Learned estimates of DFT results for possibly hypothetical materials (not first-principles results).

Calculations on Pr2S5Sn in Pbam with ML-DFT-r2SCAN yield a high-frequency dielectric constant ε_∞ (r2SCAN) of 9.

With ML-DFT-r2SCAN, we obtain for AlInO4Zn (11-20) in R3m an E_vac − E_VBM of 6.1 eV.

Calculations on La2O11Te4 in C2/c with ML-DFT-r2SCAN yield a high-frequency dielectric constant ε_∞ of 4.2.

Calculations on an amorphous SiO2–HfO2 dielectric stack incorporating a layer of Gd–Y–O with cation fractions of 50% Gd and 50% Y with ML-DFT-r2SCAN (remark: a learned potential made the glass; this method failed a lab check; the HfO2 is largely crystalline) yield a ΔV_T of -0.43 V.